Surrogate-model predictions

formula; space group; system; functional; result
Si2N2O; Cmc21; Ta migration by the interstitial mechanism, orthorhombic, charge +3; estimated r2SCAN; migration enthalpy 1.23 eV
Si; -; Ni on interstitial sites [+1], diamond-cubic; ML-estimated r2SCAN; long-range migration barrier 0.23 eV
GeO2; P42/mnm; interstitial Ca atom, q = +2, rutile; ML-HSE06; rate-limiting migration barrier 0.45 eV
YOF; R-3m; migration of interstitial N, rhombohedral, charge +1; ML-estimated HSE06; migration barrier 1.69 eV
Sc2O3; Ia-3; Nb_int [+5], bixbyite; ML-estimated r2SCAN; migration barrier 2.28 eV
zinc-blende BAs; -; N interstitial, q = 0; ML-r2SCAN; migration barrier 1.5 eV
ZnS; F-43m; Nb migration by the vacancy mechanism, zinc-blende, on Zn's site, paired with a vacancy of Zn, charge -1; ML-estimated r2SCAN; long-range migration barrier 1.66 eV
InP; F-43m; C migration by the interstitial mechanism, zinc-blende, charge +4; surrogate HSE06; migration barrier 1.82 eV
tetragonal SrTiO3; -; Re on interstitial sites in the +5 charge state; ML-predicted r2SCAN; energy barrier for diffusion (excluding formation) 2.87 eV
LiTaO3; -; +1 state of the interstitial Fe atom, rhombohedral; surrogate r2SCAN; activation energy for migration 1.24 eV
TiO2; -; Si_i in charge state +2, anatase; estimated HSE06; rate-limiting migration barrier 1.36 eV
HfO2; -; interstitially diffusing Fe in charge state +1, monoclinic; surrogate HSE06; rate-limiting migration barrier 2.97 eV
zinc-blende CdTe; -; interstitial W atom in charge state +1; ML-predicted r2SCAN; migration barrier 0.92 eV
HfZrO4; Pc; interstitial Fe diffusion, ordered ferroelectric, charge +2; ML-estimated r2SCAN; long-range migration barrier 2.32 eV
YF3; -; interstitial Ge with charge 0, orthorhombic; surrogate r2SCAN; rate-limiting migration barrier 0.66 eV
ZnTe; F-43m; Ag hopping via vacancies, zinc-blende, on Zn's site, paired with a vacancy of Zn, charge -1; ML-r2SCAN; migration barrier 1.3 eV